Properties predicted by machine learning for materials that may not exist.

When Pt3Ga4 in R3 is calculated with ML-r2SCAN, the plasma energy ħω_p is 2.89 eV.